According to ML-r2SCAN, Ti8AlPd3 [P4/mmm] has an optical reflectivity R at 550 nm of 63 %. According to ML-r2SCAN, Au6Sn4Zr [P-6m2, #187] has a CIELAB lightness of 85. According to ML-r2SCAN, AlAs7In8Mg16 [R-3m, #166] has an unscreened free-carrier plasma energy ħω_p of 3.2 eV. At the ML-r2SCAN level, Ag3Ir4 [P6_3/m, #176] shows a TMF of 154 K. According to ML-r²SCAN+rVV10, TaOBr3 [P42/mnm] has an effective mass of electrons in the (001) plane of 5 m_0. According to ML-r²SCAN+rVV10, SrNb4O6(001) [P4/mmm] on top of TiC(100) [Fm-3m] has a ΔΦ (SrNb4O6 relative to TiC) of -1.7 eV. According to ML-r2SCAN, Au2MnZr [P4/mmm, #123] has a cohesive energy per atom of 4.4 eV/atom. At the ML-r2SCAN level, Al4GaNa2Si3 [P-4m2, #115] shows a small-sphere absorption in water over the 400–700 nm range of 9 μm²/μm³.